Approximate values from a learned model (not simulated directly):

Q: What does ML-r²SCAN give for the (11-2) surface of SnTa2O6 (C2/m)?
A: The O adsorption energy (r2SCAN) is 1.67 eV.

Task: estimate the ML-r²SCAN result for the (110) facet of Y5Sr24 (I-43m, No. 217).
Answer: CO adsorption energy using the regularized-restored SCAN (r²SCAN) functional -2.42 eV

Q: What does an ML model of the study of adsorption in HSE06 (starting from r²SCAN's structures) give for the (0001) surface of KNaCrO4 (P3m1)?
A: The adsorption energy E_ads of H at the HSE06 level is -0.20 eV.

Q: What does ML-r²SCAN give for the (001) facet of Sr3Ni (Pnma, No. 62)?
A: The HCOO adsorption energy using the regularized-restored SCAN (r²SCAN) functional is -3.61 eV.

Task: estimate the ML model of the study of adsorption in HSE06 (starting from r²SCAN's structures) result for the (210) facet of ordered Ga0.5In0.5As (P-4m2, No. 115).
Answer: adsorption energy E_ads of O at the HSE06 level 1.08 eV

Task: estimate the ML-r²SCAN result for the (131) facet of Ba8Pt2Au3 (C2/m, No. 12).
Answer: H adsorption energy (r2SCAN) -0.50 eV

Task: estimate the ML-RPBE result for the (100) surface of RhSn2Ge (Cmce).
Answer: O adsorption energy (RPBE) 0.74 eV

Task: estimate the ML-RPBE result for the (100) facet of Ag6CrSiO8 (I41/amd, No. 141).
Answer: N adsorption energy (RPBE) 2.21 eV